Within ML-r2SCAN+rVV10, SbOI in P4/nmm is found to have a mean lattice thermal conductivity with one isotope of each element at 300 K by the Boltzmann equation in r2SCAN of 2.73 W/(m K).